ordered MgTe0.5S0.5 (space group P-4m2, No. 115) by ML-r²SCAN+rVV10, without spin-orbit coupling, over all directions => electron effective mass 0.26 m0
MgGa2SnAs4 (space group P-1, No. 2) by ML-DFT-HSE06 => predicted band-gap energy 1.1 eV
AgNbO3/AgTaO3, pseudomorphic on BaTiO3(001) by an ML model of a dielectric-dependent hybrid + SOC (remark: this method failed a lab check) => valence-band offset (AgNbO3 minus AgTaO3) 0.2 eV
K2Rb3Cu3Te2As3 (space group I4), (101) surface, from the bulk band edges by ML-DFT-r2SCAN => E_vac − E_VBM 3.1 eV
Ga35Te65 glass (at.%) by ML-r²SCAN with HSE06's shift (remark: a learned potential made the glass; this method failed a lab check) => predicted Tauc gap 0.9 eV
Zn3FeTaO7 (space group I4mm) by ML-r²SCAN+U and HSE06 => static dielectric constant ε_0 29
Ca2N/Ge (100) Schottky junction by ML-DFT-r2SCAN => interfacial energy per unit area (γ_int) -0.1 J m⁻²
PdZrO4 (space group I41/a, No. 88) by ML-DFT-HSE06 => electronic dielectric constant 7.2
WO3–ZrO2–Y2O3 glass (65.2 mol% WO3, 27.8 mol% ZrO2, 7 mol% Y2O3) by ML-r²SCAN with HSE06's shift (remark: a learned potential made the glass; this method failed a lab check) => predicted Tauc gap 4.2 eV
Er2FeSi5(001) slab (space group Pmc21, No. 26) by ML-DFT-r2SCAN => work function 4.2 eV
bilayer InOBr by ML-r²SCAN+rVV10 (remark: this method failed a lab check) => work of separation 0.21 J m⁻²
Sc2SbSe (space group Fd-3m, No. 227) by ML-DFT-r2SCAN => E_form -1.4 eV per atom